compound  symmetry  method  estimated direct band gap with SOC [eV]
Tl2V2Fe11O25  C2/m  ML-r2SCAN meta-GGA  1.00